Machine-learning estimates, not calculations

Within ML-predicted DFT-HSE06, vanadium in an interstitial position neighboring W-site Li in 2H-WSe2 (remark: shallow levels aren't counted) is found to have a charge-state transition level (−1/−2) under the CBM of 0.73 eV.
H on Si's site next to a vacancy of Si in diamond cubic Si was studied in surrogate HSE06 (remark: shallow levels aren't counted), where its distance of the 0/-1 level below the conduction band equals 0.61 eV.